hexagonal silicon nitride (11-20)/zirconium triselenide (001) stack; ML-r²SCAN+rVV10 with HSE06 band edges; valence band offset Ev(Si3N4) − Ev(ZrSe3): -0.92 eV
niobium arsenide (001) on top of zinc tin arsenide (100); ML-r²SCAN+rVV10 with HSE06 band edges (remark: this method failed a lab check); ΦBn: 0.37 eV
hexagonal molybdenum disulfide (0001) covered by nickel monosilicide (111), lattice match 2; ML-r²SCAN+rVV10 (remark: this method failed a lab check); separation work: 0.93 J m⁻²
tetragonal C8H16O4 (space group I4); ML-GW (G0W0 from r²SCAN); predicted electronic band gap: 9.59 eV